# Output of a DFT surrogate

When Ba3CaGe2O6 (P-3m1) is calculated with ML-DFT (r2SCAN), the static relative permittivity is 15.4.
We ran ML-r2SCAN with HSE06 band edges on a Br_S center in Cu6Zn3As4S12 (R3) (remark: further charges may be stable) and found that its acceptor level (−/0) above Ev is 0.86 eV.
We ran an ML model of the study of adsorption in HSE06+D4 (starting from r2SCAN's structures) on a (110) slab of Ni15Ag4Ge6 (Cmcm) and found that its H* adsorption energy ΔE_ads (hybrid DFT, HSE06+D4) is -0.88 eV.
When Sc2Cd2HgTe2Se4 (Pmmn) is calculated with ML-r2SCAN+rVV10, the bulk modulus is 42.3 GPa.
When P63mc MgTe(10-10) on P-43m Cu3VS4(100) is calculated with ML-r2SCAN+rVV10 (remark: this method failed a lab check), the ideal work of separation (W_sep) is 0.71 J m-2.
We ran ML-DFT (r2SCAN) on a solid solution of zinc in palladium at a temperature of 650 K and found that its grain boundary segregation free energy is -0.11 eV.
We ran ML-hybrid DFT (HSE06) on AlYSi (P-62m) and found that its estimated electronic band gap is 0.00 eV.
When a Cr_Cu center in CuCrO4 (copper(II) chromate) (P3m1) is calculated with ML-r2SCAN with HSE06 band edges (remark: further charges may be stable), the donor level (0/+) above Ev is 2.00 eV.
When a-Nb–Si–O–H (14 at.% Nb, 66 at.% Si, 3 at.% O and 17 at.% H, 1.943 g/cc) is calculated with ML-DFT (r2SCAN) (remark: a learned potential made the glass), the static dielectric constant is 14.3.
We ran ML-r2SCAN with HSE06 band edges on V on W's site in V2WO8 (Cmcm) (remark: further charges may be stable) and found that its donor level (0/+) above Ev is 0.77 eV.
We ran ML-hybrid DFT (HSE06) on YHf4Al3O14 (P-1) and found that its ε_inf is 3.91.
We ran ML-DFT (r2SCAN) on Li9Ni8Ag3Sn8 (P1) and found that its E_form is -0.25 eV/atom.